Machine-learning estimates, not calculations

Within estimated r²SCAN+rVV10, P3̄m1 TiTe₂ (0001) on Fd3̄m C (111) (remark: this method failed a lab check: work of separation) is found to have a work per unit area to separate the interface into two free surfaces of 1.29 J/m^2.

Fd3̄m MgAl₂O₄ (111) on R3̄m Sr₃V₂O₈ (0001) was studied in estimated r²SCAN+rVV10, where its work per unit area to separate the interface into two free surfaces equals 2.8 J/m^2.

Within estimated r²SCAN+rVV10, F4̄3m CuCl (100) on Fm3̄m ZrO₂ (110) is found to have a work per unit area to separate the interface into two free surfaces of 0.86 J/m^2.

I4₁md NbAs (001) on Cmcm HfGe₂ (010) was studied in estimated r²SCAN+rVV10, where its work per unit area to separate the interface into two free surfaces equals 4.22 J/m^2.

P6₃/mmc NiSb (101̄0) on Pm3̄m AuZn (100) was studied in estimated r²SCAN+rVV10, where its work per unit area to separate the interface into two free surfaces equals 1.72 J/m^2.

Fm3̄m ThSe (100) on Fm3̄m CaS (100) was studied in estimated r²SCAN+rVV10 (remark: this method failed a lab check: work of separation), where its work per unit area to separate the interface into two free surfaces equals 1.01 J/m^2.

F4̄3m InP (110) on I4/mmm K₂MgH₄ (001) was studied in estimated r²SCAN+rVV10, where its work per unit area to separate the interface into two free surfaces equals 0.43 J/m^2.

Within estimated r²SCAN+rVV10, Au(111) on TiSi-ended Ti5Si3(10−11) (Mn5Si3 structure) (remark: this method has passed no lab check, and failed one on pairs that react) is found to have a reversible work per unit area to separate the interface into two free surfaces of 3.09 J/m^2.

Within estimated r²SCAN+rVV10, Fd3̄m La₂Zr₂O₇ (110) on P2₁/c SrNb₂O₆ (010) is found to have a work per unit area to separate the interface into two free surfaces of 1.43 J/m^2.

Within estimated r²SCAN+rVV10, Pm3̄m NdCd (100) on Pnma GeS (100) (remark: this method failed a lab check: work of separation) is found to have a work per unit area to separate the interface into two free surfaces of 2.36 J/m^2.

Fm-3m ErAs(100) on P63/mmc Ti2AlC(0001) was studied in estimated r²SCAN+rVV10, where its work per unit area to separate the interface into two free surfaces equals 2.62 J/m^2.

Within estimated r²SCAN+rVV10, Im3̄m Cr (100) on Pnnm In₄Se₃ (010) (remark: this method failed a lab check: work of separation) is found to have a work per unit area to separate the interface into two free surfaces of 1.16 J/m^2.

Within estimated r²SCAN+rVV10, Pm3̄m LaCd (100) on P4₂/mnm RuO₂ (110) is found to have a work per unit area to separate the interface into two free surfaces of 4.55 J/m^2.

Within estimated r²SCAN+rVV10, Fm-3m MnSe(100) on C2/m Ga2O3(100) is found to have a work per unit area to separate the interface into two free surfaces of 0.59 J/m^2.

Within estimated r²SCAN+rVV10, Pnnm CuSe2(101) on Fm-3m HfN(100) is found to have a work per unit area to separate the interface into two free surfaces of 2.38 J/m^2.

F-43m ZnSe(100) on Pm-3m PbTiO3(110) was studied in estimated r²SCAN+rVV10, where its work per unit area to separate the interface into two free surfaces equals 1.09 J/m^2.

Within estimated r²SCAN+rVV10, P4̄2₁c Pd₄S (001) on P6̄2m TaN (101̄1) is found to have a work per unit area to separate the interface into two free surfaces of 3.5 J/m^2.

Within estimated r²SCAN+rVV10, Cmcm HfGe2(010) on Fd-3m LaRu2(110) is found to have a work per unit area to separate the interface into two free surfaces of 3.76 J/m^2.

Within estimated r²SCAN+rVV10, Cmcm YSi(111) on C2/m MgMoO4(110) (remark: this method failed a lab check: work of separation) is found to have a work per unit area to separate the interface into two free surfaces of 0.81 J/m^2.

Pm3̄m HoMg (110) on F4̄3m AlP (110) was studied in estimated r²SCAN+rVV10 (remark: this method failed a lab check: work of separation), where its work per unit area to separate the interface into two free surfaces equals 2.22 J/m^2.

Within estimated r²SCAN+rVV10, P6₃/mmc Pm (0001) on Fd3̄m LaMg₂ (110) is found to have a work per unit area to separate the interface into two free surfaces of 1.91 J/m^2.

Within estimated r²SCAN+rVV10, I4/mmm Pt₂Si (112) on F4̄3m SiGe (110) (remark: this method failed a lab check: work of separation) is found to have a work per unit area to separate the interface into two free surfaces of 2.89 J/m^2.

Within estimated r²SCAN+rVV10, I4₁/a HfGeO₄ (001) on Pnma PbBr₂ (100) is found to have a work per unit area to separate the interface into two free surfaces of 0.35 J/m^2.

a CoAl (110)/CaZrO₃ (001) stack was studied in estimated r²SCAN+rVV10 (remark: this method failed a lab check: a work of adhesion's change between two substrates), where its reversible work per unit area to separate the interface into two free surfaces equals 1.39 J/m^2.

Within estimated r²SCAN+rVV10, Pm3̄m TiTc (110) on Pnma Sb₂S₃ (101) (remark: this method failed a lab check: work of separation) is found to have a work per unit area to separate the interface into two free surfaces of 2.8 J/m^2.

Within estimated r²SCAN+rVV10, Pm3̄m YPt₃ (100) on P6̄m2 WC (112̄0) is found to have a work per unit area to separate the interface into two free surfaces of 4.44 J/m^2.

R3̄c AlF₃ (112̄0) on R3̄m RbPrSe₂ (101̄1) was studied in estimated r²SCAN+rVV10, where its work per unit area to separate the interface into two free surfaces equals 0.5 J/m^2.

P6₃/mmc Ti (0001) on P2₁/m ZrTe₃ (001) was studied in estimated r²SCAN+rVV10, where its work per unit area to separate the interface into two free surfaces equals 2.2 J/m^2.

P4/mmm Ba2Nb5O9(001) on Pm-3m FeCo(110) was studied in estimated r²SCAN+rVV10, where its work per unit area to separate the interface into two free surfaces equals 2.17 J/m^2.

Within estimated r²SCAN+rVV10, Fm3̄m Rb₂SnCl₆ (111) on R3̄m RbYS₂ (0001) is found to have a work per unit area to separate the interface into two free surfaces of 0.23 J/m^2.

Pm3̄m LaSn₃ (111) on Pm3̄n Mo₃Si (111) was studied in estimated r²SCAN+rVV10, where its work per unit area to separate the interface into two free surfaces equals 2.95 J/m^2.

Pm3̄m LaB₆ (111) on P3̄m1 PtSe₂ (0001) was studied in estimated r²SCAN+rVV10, where its work per unit area to separate the interface into two free surfaces equals 0.66 J/m^2.